Sr$_3$As$_2$ (C2/m) was studied in ML-r2SCAN + SOC, where its conduction spin splitting equals 0 meV.